Within ML-r²SCAN, Cs2NbF7 [C2/c] is found to have a vibrational free energy (100 K) of 39 meV/atom. Al3Ag4Sn13 [P-3m1] was studied in ML-r²SCAN, where its vibrational free energy (100 K) equals 10 meV/atom. Within ML-r2SCAN+rVV10, Sr2CaTe3 [P21/m] is found to have a vibrational free energy (100 K) of 12 meV/atom. Ra5Ru3O12Cl [P63/m] was studied in ML-r²SCAN, where its vibrational free energy (100 K) equals 47 meV/atom. Within ML-r²SCAN, Ti4V4C [P42/mnm] is found to have a vibrational free energy (100 K) of 43 meV/atom. Zn2ZrO4 [I-42d] was studied in ML-r²SCAN, where its vibrational free energy (100 K) equals 60 meV/atom. Within ML-r²SCAN, Li3MnCrSnO10 [P31c] is found to have a vibrational free energy (100 K) of 74 meV/atom. CsMgVO4 [P21/c] was studied in ML-r²SCAN, where its vibrational free energy (100 K) equals 62 meV/atom. SrCu2Se2 [Pnma] was studied in ML-r²SCAN, where its vibrational free energy (100 K) equals 16 meV/atom. PuAg3P2S8 [C2] was studied in ML-r2SCAN+rVV10, where its vibrational free energy (100 K) equals 34 meV/atom. Within ML-r2SCAN+U, CrMoF6 [R-3] is found to have a vibrational free energy (100 K) of 57 meV/atom. Within ML-r²SCAN, TlZr2(AsO4)3 [R-3c] is found to have a vibrational free energy (100 K) of 67 meV/atom. Within ML-r²SCAN, Na4Be3(AsO4)3Cl [P-43n] is found to have a vibrational free energy (100 K) of 77 meV/atom. Within ML-r2SCAN+rVV10, CsSeF5 [Pnma] is found to have a vibrational free energy (100 K) of 38 meV/atom. CrCoMoO6 [P42nm] was studied in ML-r2SCAN+U, where its vibrational free energy (100 K) equals 78 meV/atom. Within ML-r²SCAN, Ti3Te [Pm-3n] is found to have a vibrational free energy (100 K) of 31 meV/atom.